Predictions of a model fitted to DFT for known or invented materials (not first-principles results).

FrTcF8 in P4/nmm
functional: ML-r²SCAN
electronic permittivity: 2.68

InSeBr in Pmmn
functional: ML-HSE06
electronic permittivity: 5.56

Sr3GaCPBr2 in Pnma
functional: ML-HSE06
electronic permittivity: 5.13

KGe5O2F7 in C2/c
functional: ML-HSE06
electronic permittivity: 2.86

WO(SeO4)2 in P21/c
functional: ML-r2SCAN and r2SCAN+rVV10
electronic permittivity: 3.32

Rb2ZnF4 in Pbam
functional: ML-r²SCAN
electronic permittivity: 2.19

KVO3 (potassium vanadium trioxide) in Pbcm
functional: ML-r²SCAN
electronic permittivity: 3.06

Zn5Te3Se2 in P-4m2
functional: ML-HSE06
electronic permittivity: 6.94

AgIn(CO3)2 in R-3
functional: ML-HSE06
electronic permittivity: 2.99

YGeTe3 in P-31m
functional: ML-HSE06
electronic permittivity: 8.4

FeAuBr6 in P213
functional: ML-r2SCAN+U+rVV10 and HSE06
electronic permittivity: 5.21

ZnInGaTe2Se2 in C2
functional: ML-HSE06
electronic permittivity: 7.51

Co2As2O5 in C2
functional: ML-r2SCAN+U and HSE06
electronic permittivity: 3.61

As7Si9 in Pm
functional: ML-r²SCAN
electronic permittivity: 9.2

AgCSO3F3 (AgOTf) in R-3
functional: ML-HSE06
electronic permittivity: 2.29

SrTeMo2WO11 in P-1
functional: ML-r2SCAN and r2SCAN+rVV10
electronic permittivity: 4.72

CaFe3RuS9 in P42/nmc
functional: ML-r²SCAN
electronic permittivity: 14.1

WMo2Se4S2 in P3m1
functional: ML-HSE06
electronic permittivity: 11.3

ZnMgTe2 in P-4m2
functional: ML-HSE06
electronic permittivity: 6.10

PrMoO4 in C2/c
functional: ML-HSE06
electronic permittivity: 4.65

Sr3CaNi3O10 in Pna21
functional: ML-r²SCAN
electronic permittivity: 6.24

α-LiAlSi2O6
functional: ML-r2SCAN+U and HSE06
electronic permittivity: 2.70

Li4FeTeO6 in C2
functional: ML-HSE06
electronic permittivity: 3.39

RbAuZrS3 in Pnma
functional: ML-r²SCAN
electronic permittivity by r2SCAN: 6.52